compound & space group & theory & cohesive energy with SOC [eV atom⁻¹] \\
\hline
AuSbSn & C2/c & ML-r2SCAN+rVV10 & 3.41 \\
LaSb2O4Cl & P4/mmm & ML-r²SCAN & 4.83 \\